Rough figures, taken from calculations and perturbed at random

formula & symmetry & system & method & remark & result \\
\hline
monoclinic HfO2 & P21/c & In on Hf's site next to Ti on Hf's site & approximate HSE06 hybrid DFT & - & pair binding energy (positive means attraction) for $\mathrm{In_{Hf}}$′ + $\mathrm{Ti_{Hf}}$′′ -> ($\mathrm{In_{Hf}}$-$\mathrm{Ti_{Hf}}$)′′′ -0.48 eV \\
diamond cubic Si & Fd-3m & As on Si's site next to interstitial Cl & approximate HSE06 hybrid DFT & - & pair binding energy (positive means attraction) for E$_F$ at the VBM -0.32 eV \\
wurtzite gallium nitride & - & C-for-N substitution complexed with a Li-for-Ga substitution (CN–LiGa) & approximate HSE06 hybrid DFT & C_N–Li_Ga can rearrange into a lower defect & pair binding energy (positive means attraction) for $\mathrm{C_{N}}$′ + $\mathrm{Li_{Ga}}$′ -> ($\mathrm{C_{N}}$-$\mathrm{Li_{Ga}}$)′′ 0.5 eV \\
wurtzite aluminum nitride & P6$_3$mc, no. 186 & Si-for-Al substitution complexed with the N self-interstitial ($\mathrm{Si_{Al}}$–$\mathrm{N_{i}}$) & approximate HSE06 hybrid DFT & - & pair binding energy (positive means attraction) for $\mathrm{Si_{Al}}^{•}$ + $\mathrm{N_{i}}^{•}$ -> ($\mathrm{Si_{Al}}$-$\mathrm{N_{i}}$)$^{••}$ -1.35 eV \\